ML estimates for real and hypothetical materials

ML-r²SCAN+rVV10 with HSE06 band edges run on AgMg(110) bonded to C(111) (diamond structure) finished: n-SBH = 3.78 eV
ML-r²SCAN+rVV10 with HSE06 band edges run on Ir(001) bonded to SrF₂(110) (fluorite structure) finished: n-SBH = 4.50 eV